Learned estimates of DFT results for known or invented materials (not first-principles results)

| Crystal | Space group | System | Theory | Ionization energy [eV] |
|---|---|---|---|---|
| C₁₂H₈Ag₂FeN₈ (201̄) | C2/c | from the bulk band edges | ML-HSE06 | 6.0 |
| CaMnP₂O₇ (001) | P1̄ | from the bulk band edges | ML-r2SCAN+U | 7.0 |
| Ga6S7 | P21/m | (101) surface, from the bulk band edges | ML-HSE06 | 5.4 |
| Sc₂Si₂Se₇ (001) | C2/m | from the bulk band edges | ML-r2SCAN | 6.3 |
| Ca3Al2Si4O14 | C2 | (010) surface, from the bulk band edges | ML-HSE06 | 8.2 |
| NaSr₆TaTi₃WO₁₈ (110) | P1̄ | from the bulk band edges | ML-r2SCAN | 5.2 |
| Tl₄P₂O₇ (101̄1) | P3̄m1 | from the bulk band edges | ML-r2SCAN | 5.7 |
| Ba₄P₂O (001) | I4/mmm | from the bulk band edges | ML-HSE06 | 3.3 |